Machine-learning estimates, not calculations

surrogate r2SCAN+rVV10 run on trigonal CaMg₂N₂(101̄1) with a face-centered cubic Pb(100) overlayer (remark: this method failed a lab check: work of separation) finished: work per unit area to separate the interface into two free surfaces = 0.7 J m⁻²
surrogate r2SCAN+rVV10 run on orthorhombic Sc₂Se₃(001) with a cubic Laves phase YPt₂(110) overlayer (remark: this method failed a lab check: work of separation) finished: work per unit area to separate the interface into two free surfaces = 1.32 J m⁻²
surrogate r2SCAN+rVV10 run on R-3m PdCoO2(01-12) on R-3m B6P(10-11) (remark: this method failed a lab check: work of separation) finished: work per unit area to separate the interface into two free surfaces = 2.8 J m⁻²
surrogate r2SCAN+rVV10 run on cubic InSb(100) with a cubic SrMg(100) overlayer (remark: this method failed a lab check: work of separation) finished: work per unit area to separate the interface into two free surfaces = 1.83 J m⁻²
surrogate r2SCAN+rVV10 run on trigonal ZrTe₂(0001) with a 1T-PtTe₂(0001) overlayer finished: work per unit area to separate the interface into two free surfaces = 0.41 J m⁻²
surrogate r2SCAN+rVV10 run on R-3m RbTbS2(10-14) on P3121 Te(10-10) finished: work per unit area to separate the interface into two free surfaces = 0.34 J m⁻²
surrogate r2SCAN+rVV10 run on P21/m TaSe3(001) on I4/mmm Pt2Si(112) finished: work per unit area to separate the interface into two free surfaces = 1.05 J m⁻²
surrogate r2SCAN+rVV10 run on orthorhombic Nb₂C(201) with a tetragonal Sn(101) overlayer finished: work per unit area to separate the interface into two free surfaces = 2.85 J m⁻²
surrogate r2SCAN+rVV10 run on B1 NaI(110) with a cubic ScPt(110) overlayer (remark: this method failed a lab check: work of separation) finished: work per unit area to separate the interface into two free surfaces = 0.62 J m⁻²
surrogate r2SCAN+rVV10 run on I4/mcm W2B(101) on P63/mmc Ti2GaN(10-11) finished: work per unit area to separate the interface into two free surfaces = 3.82 J m⁻²
surrogate r2SCAN+rVV10 run on ε-Cu₁₅Si₄(110) with a cubic Laves phase ZrW₂(110) overlayer finished: work per unit area to separate the interface into two free surfaces = 4.42 J m⁻²
surrogate r2SCAN+rVV10 run on interface between Os(0001) and rock salt-structured LiF(001) (remark: this method failed a lab check: a work of adhesion's change between two substrates) finished: reversible work per unit area to separate the interface into two free surfaces = 0.51 J m⁻²